SiO2 (P6222), (11-21) surface | ML-r2SCAN | ionization potential: 7.62 eV
(010) monoclinic As5CdGe2PSi surface (Cc, monoclinic) | ML-r2SCAN | ionization potential: 5.12 eV
(121) monoclinic C26H20N2 surface (C2, monoclinic) | ML-r²SCAN+rVV10 | ionization potential: 5.20 eV
Sr2BeWS6 (I4/m), (100) surface | ML-r²SCAN+rVV10 | ionization potential: 5.89 eV